Estimates, from a fitted model

Columns: ML-estimated hardness [HV]; ML-estimated incompressibility [GPa]; ML-estimated total thermal conductivity [W/(cm K)]
CuHgAsS<sub>3</sub> (space group Cc, monoclinic) is 148, 44.9, 0.0066
Tm<sub>3</sub>Au is 216, 63, 0.0389
Dy<sub>2</sub>NiC<sub>2</sub> is 749, 126, 0.110
ZrCuGe is 592, 130, 0.152
YCrYb<sub>4</sub> is 82, 29.3, 0.0115
SmNiGe is 519, 101, 0.076
SiPd3Se5 is 281, 44.4, 0.0218
LaCu<sub>4</sub>S<sub>8</sub> is 303, 62, 0.0107
SrDyCuAs<sub>3</sub> is 347, 65, 0.0344
Ag<sub>0.7</sub>Ge<sub>0.3</sub> is 284, 93, 0.302
Hf<sub>0.08</sub>Ti<sub>0.92</sub> is 263, 104, 0.162
Hf<sub>0.3</sub>Ta<sub>0.7</sub>C<sub>0.94</sub> is 2069, 311, 0.369
Pr3Cu4Ge4 is 466, 92, 0.178
Ti<sub>0.54</sub>Nb<sub>0.46</sub>C is 3180, 270, 0.399
Ti<sub>0.05</sub>Sc<sub>0.95</sub>N is 2310, 219, 0.143
Sr<sub>1.9</sub>Ce<sub>2.1</sub>Bi<sub>3</sub> is 221, 45.4, 0.0092